Estimates, from a fitted model

Columns: ML-estimated dielectric constant; ML-estimated bulk modulus [gigapascals]
NaBr₀.₂N₀.₈O₃: 6.5, 26
LaV₅MoO₁₇: 13.6, 59
NdAsS4: 12.1, 42
NiMoS₄: 12.8, 54
EuTiNbO6: 33.8, 160
CoBr3: 5.8, 15
AgNb0.6O3Ta0.4: 390, 150
YAl₃In₄O₁₂ (R32): 16.0, 190
BaHoGaS₄: 12.1, 47
EuVS₄: 13.0, 46
MgMn₃Nb₂O₉: 18.3, 150
Pb0.93Ge0.07S: 191, 48
RbGaP₄O₁₂: 5.4, 36
Mn₀.₉Co₀.₁Se: 11.3, 50
Cu₃BPO₇: 7.7, 78
Tm4Se3O12 (I-43d): 11.9, 100
LiDy₃TeO₈: 16.7, 140
Ca₃(PSe₄)₂: 11.7, 36
ErTiPO6: 14.9, 130
BaV₆H₁₆O₁₈N₄: 7.5, 31
YbH₆C₆SeBrO₈: 5.5, 20
KAgSO₄: 8.3, 42
AlS: 8.7, 32
Sr₂Cu(ClS)₂: 11.0, 47